Surrogate-model predictions for materials that may not exist

Compound  Space group  Case  Functional  Remark  Result
NaMnBi  P4/nmm  (001) surface  ML-r2SCAN+rVV10  -  surface energy σ 0.28 J/m²
GaAs0.4375P0.4375Sb0.125/In0.6875Al0.3125P on Al0.4375Ga0.5625P(001)  -  -  ML-HSE06+SOC  this method failed a lab check  conduction band offset (In0.6875Al0.3125P relative to GaAs0.4375P0.4375Sb0.125) -0.24 eV
SrY2S4  Pnma  -  ML-DFT (r2SCAN)  -  modulus of elasticity in shear 34.5 GPa
manganese gallium sulfide  I-42m  -  ML-r2SCAN+rVV10  -  bulk modulus B0 49.3 GPa
amorphous SiO2/HfO2 with an oxide layer of 50% P and 50% Tm  -  -  ML-DFT (r2SCAN)  a learned potential made the glass; this method failed a lab check; the HfO2 is largely crystalline  Vt shift -0.274 V
Mg2Si2As3P  P63/m  (11-23) surface, from the bulk band edges  ML-DFT (r2SCAN)  -  VBM depth below vacuum 5.41 eV
a-SiO2/(Tc,Lu)Ox/a-HfO2 (interlayer with Tc:Lu = 50:50 and 3.6×10¹⁴ cations cm⁻²)  -  -  ML-DFT (r2SCAN)  a learned potential made the glass; this method failed a lab check; the HfO2 is largely crystalline  Vt shift -0.181 V
Rb3LiCu2ScF11  C2/m  -  ML-r2SCAN+U  -  estimated band-gap energy 2.94 eV
Pt5Si2  Ibam  -  ML-DFT (r2SCAN)  -  plasma energy 3.94 eV
1L-WSSe (Se side down) contacted by IrTe2  -  -  ML-r2SCAN+rVV10 with HSE06 band edges  this method failed a lab check  Schottky barrier height for electrons 1.45 eV
Sc2OsGe  P4/mmm  -  ML-DFT (r2SCAN)  -  bulk modulus B0 130 GPa
TiCRhSn  F-43m  -  ML-DFT (r2SCAN)  without LO-TO splitting  highest Γ-point phonon frequency 547 cm-1
InAs/In0.4375Al0.1875Ga0.375As0.6875Sb0.3125 interface, strained to InAs (001)  -  -  ML-HSE06+SOC  this method failed a lab check  valence band offset (InAs relative to In0.4375Al0.1875Ga0.375As0.6875Sb0.3125) -0.24 eV
nickel difluoride  Pa-3  O replacing F  an ML model of the study of a defect (r2SCAN, against HSE06's band edges)  further charges may be stable  ΔEf of the defect at midgap under optimal growth conditions for its formation 1.15 eV
Zr5Ru4Cu  P4/mmm  -  ML-DFT (r2SCAN)  -  bulk modulus B0 174 GPa
RbNaTe  Pnma  -  ML-r2SCAN and r2SCAN+rVV10  -  high-frequency relative permittivity 4.04